Estimates for ideal, clean interfaces

F-43m ZnS(111)A on Fm-3m CdF2(111)
functional: estimated r²SCAN+rVV10
work of separation: 1.03 J/m²

ZrSiS(001)/AlF$_3$(01$\bar{1}$2) stack
functional: estimated r²SCAN+rVV10
remark: this method failed a lab check: work of separation
work of separation: 0.45 J/m²

Ti$_9$Se$_2$(010)/Zr$_9$S$_2$(001) stack
functional: estimated r²SCAN+rVV10
work of separation: 2.79 J/m²

HfW$_2$(111)/Li$_2$S(111) stack
functional: estimated r²SCAN+rVV10
remark: this method failed a lab check: work of separation
work of separation: 1.16 J/m²

KPrO$_2$(0001)/Bi$_2$Te$_2$S(0001) stack
functional: estimated r²SCAN+rVV10
work of separation: 0.39 J/m²

Ba(110) on top of TiO$_2$(110) (brookite type)
functional: estimated r²SCAN+rVV10
remark: this method failed a lab check: a work of adhesion's change between two substrates
work of separation: 1.99 J/m²

RbTbSe$_2$(0001)/KCl(100) stack
functional: estimated r²SCAN+rVV10
work of separation: 0.17 J/m²

Pbcn Mo2C(111) on Fm-3m HoN(100)
functional: estimated r²SCAN+rVV10
remark: this method failed a lab check: work of separation
work of separation: 2.82 J/m²

BaSiO$_3$(001)/Cu$_2$CdGeTe$_4$(110) stack
functional: estimated r²SCAN+rVV10
work of separation: 0.41 J/m²

P4/nmm BaHCl(001) on Fd-3m Ge(100)
functional: estimated r²SCAN+rVV10
work of separation: 0.37 J/m²

OsAl$_2$(001)/InAs(100) stack
functional: estimated r²SCAN+rVV10
work of separation: 1.77 J/m²

Co(0001) on B-ended Mo2B(001) (CuAl2 structure)
functional: estimated r²SCAN+rVV10
remark: this method has passed no lab check, and failed one on pairs that react
work of separation: 4.53 J/m²

CdGeAs$_2$(110)/Ag$_2$SO$_4$(011) stack
functional: estimated r²SCAN+rVV10
work of separation: 0.88 J/m²

PdHg(111)/SrMg$_2$As$_2$(0001) stack
functional: estimated r²SCAN+rVV10
remark: this method failed a lab check: work of separation
work of separation: 1.65 J/m²

Ti$_2$AlC(0001)/SrP(10$\bar{1}$0) stack
functional: estimated r²SCAN+rVV10
remark: this method failed a lab check: work of separation
work of separation: 2.51 J/m²

NbO(100)/NbRuSb(100) stack
functional: estimated r²SCAN+rVV10
remark: this method failed a lab check: work of separation
work of separation: 3.34 J/m²

HgIn(10$\bar{1}$4)/PdTe$_2$(0001) stack
functional: estimated r²SCAN+rVV10
work of separation: 0.91 J/m²

Sc$_5$Ge$_3$(0001)/Ti$_2$GaN(0001) stack
functional: estimated r²SCAN+rVV10
work of separation: 3.6 J/m²

Sr$_2$SnS$_4$(100)/TiO$_2$(101) (I4$_1$/amd) stack
functional: estimated r²SCAN+rVV10
work of separation: 0.63 J/m²

Tb(10$\bar{1}$1)/CoGa(110) stack
functional: estimated r²SCAN+rVV10
work of separation: 3.04 J/m²

Na(100)/Sn(110) stack
functional: estimated r²SCAN+rVV10
work of separation: 1.09 J/m²

P6/mmm ThNi2(0001) on R3c Ag3AsS3(11-20)
functional: estimated r²SCAN+rVV10
remark: this method failed a lab check: work of separation
work of separation: 2.39 J/m²

SrN$_6$(113)/SiO$_2$(101) (I$\bar{4}$2d) stack
functional: estimated r²SCAN+rVV10
work of separation: 1.07 J/m²

YH$_2$(111)/MoP(10$\bar{1}$1) stack
functional: estimated r²SCAN+rVV10
work of separation: 2.49 J/m²

F-43m AlAs(110) on R-3m Ba3As2O8(01-12)
functional: estimated r²SCAN+rVV10
work of separation: 1.37 J/m²

HfTe$_3$(001)/TaNi$_2$(110) stack
functional: estimated r²SCAN+rVV10
work of separation: 1.8 J/m²

CuAu(110)/Ti$_2$AlC(0001) stack
functional: estimated r²SCAN+rVV10
work of separation: 4.41 J/m²

NiSi$_2$(111)/Be(0001) stack
functional: estimated r²SCAN+rVV10
work of separation: 2.17 J/m²

Pm-3m TbZn(110) on Pmc21 ScAlN2(100) [wurtzite (11-20)]
functional: estimated r²SCAN+rVV10
remark: this method failed a lab check: work of separation
work of separation: 1.87 J/m²

YNi$_2$(100)/AuZn(100) stack
functional: estimated r²SCAN+rVV10
work of separation: 3.19 J/m²

SrS$_2$(001)/BaO(100) stack
functional: estimated r²SCAN+rVV10
work of separation: 0.42 J/m²

TaAs(103)/In$_6$S$_7$(100) stack
functional: estimated r²SCAN+rVV10
remark: this method failed a lab check: work of separation
work of separation: 0.8 J/m²